Estimated by a model fitted to DFT

Crystal, Space group, System, Method, Binding energy of the complex (energy cost of separating the pair) for (Ga_Ti–Coᵢ)⁰ formed from Ga_Ti⁻ + Coᵢ⁺ [eV]
anatase TiO2, I41/amd, Ga on Ti's site next to interstitial Co, surrogate HSE06, 0.25